Machine-learning estimates, not calculations

estimated r²SCAN+rVV10 run on Im-3m Ra(110) on I4/mmm MoSi2(101) finished: ideal work of separation (W_sep) = 1.82 J/m2
estimated r²SCAN+rVV10 run on Pm-3m PrMg(110) on P42/nmc Nb4O5(100) finished: ideal work of separation (W_sep) = 2.79 J/m2
estimated r²SCAN+rVV10 run on Fm-3m Li2Te(111) on C2/c ZrMo2O8(20-1) finished: ideal work of separation (W_sep) = 0.7 J/m2
estimated r²SCAN+rVV10 run on P63/mmc Lu(0001) on P42/mnm V8N(110) finished: ideal work of separation (W_sep) = 3.48 J/m2
estimated r²SCAN+rVV10 run on P6_3/mmc Ta3AlC2 (0001) on top of C2/m Pt3Si (11-1) finished: ideal work of separation (W_sep) = 4.93 J/m2
estimated r²SCAN+rVV10 run on Cmcm Zr3AlN (001) on top of I4/mcm Ta2Si (101) finished: ideal work of separation (W_sep) = 3.63 J/m2
estimated r²SCAN+rVV10 run on C2/m CuAl(001) on P63/mmc Re(10-10) finished: ideal work of separation (W_sep) = 4.16 J/m2
estimated r²SCAN+rVV10 run on P63/mmc Tm(10-10) on P63/mmc Ho(10-11) finished: ideal work of separation (W_sep) = 2.24 J/m2
estimated r²SCAN+rVV10 run on Fm-3m HfN (100) on top of P4_2/mnm ZnF2 (110) (remark: this method failed a lab check: work of separation) finished: ideal work of separation (W_sep) = 1.71 J/m2
estimated r²SCAN+rVV10 run on Fm-3m HfN(100) on Pmc21 ScAlN2(010) [wurtzite (10-10)] (remark: this method failed a lab check: work of separation) finished: ideal work of separation (W_sep) = 1.95 J/m2
estimated r²SCAN+rVV10 run on P4/mbm Nb3B2 (110) on top of P6_3/mcm Zr5Si3 (10-10) finished: ideal work of separation (W_sep) = 4.97 J/m2
estimated r²SCAN+rVV10 run on Fm-3m Ni (110) on top of F-43m TaRuSb (110) (remark: this method failed a lab check: work of separation) finished: ideal work of separation (W_sep) = 4.13 J/m2
estimated r²SCAN+rVV10 run on I4/mmm Na4OI2 (001) on top of P2_1/c TaON (100) finished: ideal work of separation (W_sep) = 0.33 J/m2
estimated r²SCAN+rVV10 run on P21/c As2S3(010) on Fm-3m RbBr(110) finished: ideal work of separation (W_sep) = 0.23 J/m2
estimated r²SCAN+rVV10 run on Pmn2_1 WTe2 (001) on top of Fm-3m TaN (100) finished: ideal work of separation (W_sep) = 1.1 J/m2
estimated r²SCAN+rVV10 run on film of Ni (111) on RuB2 (210) (ruthenium diboride structure) (remark: this method has passed no lab check, and failed one on pairs that react) finished: separation work = 4.03 J/m2
estimated r²SCAN+rVV10 run on I-42d ZnCN2 (110) on top of P4mm BaTiO3 (110) finished: ideal work of separation (W_sep) = 0.85 J/m2
estimated r²SCAN+rVV10 run on I4/m Ba2CaWO6(110) on P-1 Nb2Se9(001) finished: ideal work of separation (W_sep) = 0.59 J/m2
estimated r²SCAN+rVV10 run on P42/mnm IrO2(100) on P21/c NdPO4(010) (remark: this method failed a lab check: work of separation) finished: ideal work of separation (W_sep) = 1.12 J/m2
estimated r²SCAN+rVV10 run on I4/m Ta4N5(100) on C2/m Nb2Se(001) finished: ideal work of separation (W_sep) = 1.73 J/m2
estimated r²SCAN+rVV10 run on Fm-3m ErSb (100) on top of P6_3mc AlN (10-10) (remark: this method failed a lab check: work of separation) finished: ideal work of separation (W_sep) = 1.19 J/m2
estimated r²SCAN+rVV10 run on P4/mmm CuAu(101) on Fm-3m SrS(100) (remark: this method failed a lab check: work of separation) finished: ideal work of separation (W_sep) = 0.92 J/m2
estimated r²SCAN+rVV10 run on Fm-3m InTe (111) on top of P-3m1 Ba3MgNb2O9 (0001) (remark: this method failed a lab check: work of separation) finished: ideal work of separation (W_sep) = 0.92 J/m2
estimated r²SCAN+rVV10 run on R-3m RbLuO2 (0001) on top of Fm-3m Li2Te (111) finished: ideal work of separation (W_sep) = 0.19 J/m2